Within ML-DFT-r2SCAN, rhombohedral potassium trifluorostannate(II) (#161) is found to have an ε(0) of 8.3.
Within ML-DFT-HSE06, monoclinic Li2O10SbSi2Ta (#15) is found to have an ε(0) of 13.1.
Within ML-r²SCAN+U and HSE06, tetragonal GeNi2O9Ti2Zn (#140) is found to have an ε(0) of 18.9.
Sr4PoSeO2 (Pm) was studied in ML-r²SCANh, where its ε(0) equals 12.3.
monoclinic MnO6WZr (#12) was studied in ML-r²SCAN+U, where its ε(0) equals 27.9.
orthorhombic CuRbS3Zr (#63) was studied in ML-DFT-r2SCAN, where its ε(0) equals 42.3.
Within ML-DFT-r2SCAN, hexagonal Mg2Se3Sn (#193) is found to have an ε(0) of 51.6.
YCd2Ga3Te8 (P-1) was studied in ML-r²SCAN and r²SCAN+rVV10, where its ε(0) equals 12.7.
Within ML-r²SCAN+U and HSE06, ScNiO3 (Cmc21) is found to have an ε(0) of 16.2.
orthorhombic AlHf2O5 (#63) was studied in ML-PBEsol+U, where its ε(0) equals 15.5.
Within ML-DFT-r2SCAN, orthorhombic ordered Cs0.75Na0.25Sn (#63) is found to have an ε(0) of 12.5.
triclinic Hg5K9Te5Tl (#2) was studied in ML-r²SCAN and r²SCAN+rVV10, where its ε(0) equals 11.3.
tetragonal HfSrTe4Tl2 (#121) was studied in ML-HSEsol, where its ε(0) equals 18.3.
Ba3Mn6CoCu2O19 (P1) was studied in ML-r²SCAN+U and PBEsol+U, where its ε(0) equals 14.4.
monoclinic ordered Ca3Sb0.5P1.5 (#11) was studied in ML-r²SCAN and r²SCAN+rVV10, where its ε(0) equals 14.6.
rhombohedral Br8K2Mn3 (#166) was studied in ML-r²SCAN+U and HSE06, where its ε(0) equals 6.43.